# Surrogate-model predictions for possibly hypothetical materials (not simulated directly)

Formula & Symmetry & Theory & Birefringence \\
\hline
Na3LaS3 & P21/c & ML-r2SCAN & 0.058 \\
Sb$_{2}$O$_{3}$ & P-1 & ML-r2SCAN and r2SCAN+rVV10 & 0.147 \\
CsHTe2O6F2 & C2/c & ML-HSE06 & 0.135 \\
WFe$_{2}$TiBa$_{2}$O$_{9}$ & C2/c & ML-HSE06 & 0.088 \\
Si$_{2}$H$_{6}$N$_{4}$CsO$_{4}$P & P2/m & ML-HSE06 & 0.046 \\
LaLiW2O8 & P-3m1 & ML-HSE06, of the electrons alone, at long wavelengths & 0.051 \\
PdCrSrO$_{6}$ & P-31c & ML-r2SCAN and HSE06 & 0.972 \\
Ga$_{2}$Li$_{2}$Se$_{3}$Te & C2/m & ML-r2SCAN & 0.124 \\
TlTeI3 & P21/c & ML-HSE06 & 0.268 \\
CaAgP$_{3}$O$_{9}$ & P2$_{1}$ & ML-r2SCAN & 0.025 \\
Ga$_{2}$Ag$_{2}$Po$_{3}$S & C2 & ML-HSE06 & 0.114 \\
CaZrAs$_{2}$S$_{8}$ & I-4m2 & ML-HSE06 & 0.234 \\
CrGaF$_{6}$ & R-3 & ML-r2SCAN+U and HSE06 & 0.014 \\
MgZnNi3O8 & Cmmm & ML-r2SCAN+U and HSE06 & 0.733 \\
AlNdCs$_{2}$O$_{4}$ & I-4 & ML-PBE0, of the electrons alone, at long wavelengths & 0.014 \\
MgI$_{2}$ & R-3m & ML-HSE06 & 0.118 \\
HfGeO$_{4}$ & P2$_{1}$2$_{1}$2 & ML-HSE06, of the electrons alone, at long wavelengths & 0.050 \\
WS3O9 & P-1 & ML-HSE06 & 0.243 \\
C$_{4}$H$_{6}$NiO$_{6}$ & P2$_{1}$/c & ML-r2SCAN+U and HSE06 & 0.103 \\
Ca3AlPb3F15 & Fddd & ML-r2SCAN & 0.015 \\
C$_{7}$H$_{7}$ClN$_{4}$O & P-1 & ML-r2SCAN and r2SCAN+rVV10 & 0.421 \\
Ta$_{3}$AlO$_{9}$ & Pnma & ML-HSE06 & 0.075 \\
Ni$_{2}$CuSeO$_{6}$ & P1 & ML-r2SCAN+U and HSE06 & 0.110 \\
Re$_{2}$Se$_{3}$S$_{3}$ & Pccm, #49 & ML-HSE06 & 0.750 \\
RuSr$_{3}$NaO$_{6}$ & R-3c & ML-HSE06 & 0.033 \\
HgSrO$_{2}$ & R-3m & ML-r2SCAN0, of the electrons alone, at long wavelengths & 0.255 \\
Al$_{3}$KBH$_{13}$ & P4$_{2}$/nmc & ML-r2SCAN & 0.017 \\
InGa3Sb4 & P-43m & ML-HSE06 & 0.003 \\
CdMg$_{3}$SrCs$_{2}$Te$_{6}$ & P-1 & ML-r2SCAN, of the electrons alone, at long wavelengths & 0.103 \\
Mn$_{3}$GeO$_{5}$ & P2$_{1}$ & ML-HSE06 & 0.026 \\
B$_{2}$Ti$_{2}$O$_{7}$ & C2/c & ML-HSE06, of the electrons alone, at long wavelengths & 0.116 \\
Hg$_{2}$Fe$_{8}$MgBaO$_{16}$ & P-31m & ML-HSE06 & 0.052 \\